Approximate values from a learned model for real and hypothetical materials (not simulated directly).

With ML-r²SCAN+U, we obtain for Li6Mn2Sb4O15 in #13 a magnetisation μ0M of 0.000 T.

With ML-r2SCAN meta-GGA, we obtain for Nb6Ga2SiB3 in #74 an elastic modulus c44 of 144.9 GPa.